Rough figures, taken from calculations and perturbed at random

{"formula": "α-quartz SiO2", "sg": "P3221", "case": "C substituting for O beside a C atom occupying an O site", "xc": "approximate HSE06", "remark": "C_O–C_O(-4) may not be converged", "binding energy (positive if they attract) (C_O(-2) + C_O(-2) → C_O–C_O(-4)) [eV]": -2.57}
{"formula": "β-Ga2O3", "sg": "C2/m", "case": "first-neighbour pair formed by the Be_Ga substitutional defect and an empty Ga lattice site", "xc": "approximate HSE06", "remark": "Be_Ga–v_Ga(0) can rearrange into a lower defect; Be_Ga–v_Ga can rearrange into a lower defect; v_Ga can rearrange into a lower defect", "binding energy with pair and constituents neutral [eV]": 1.08}
{"formula": "silicon", "case": "B_Si-Bi_Si pair", "xc": "approximate HSE06", "neutral complex dissociation energy [eV]": 1.36}
{"formula": "monoclinic ZrO2", "case": "complex of Ga replacing a Zr atom and Si in place of one Zr atom", "xc": "approximate HSE06", "remark": "some electrons of Ga_Zr–Si_Zr(-3) may be the host's own; the host may rearrange around Ga_Zr–Si_Zr(-3); some electrons of Si_Zr(-2) may be the host's own", "binding energy evaluated at the conduction band's bottom [eV]": -0.32}
{"formula": "4H-SiC", "case": "nearest-neighbour pair of a single N interstitial and the O_i defect", "xc": "approximate HSE06", "remark": "N_i–O_i can rearrange into a lower defect; the host may rearrange around N_i–O_i(+1); N_i can rearrange into a lower defect", "defect-pair binding energy for N_i(+1) + O_i(0) → N_i–O_i(+1) [eV]": 2.13}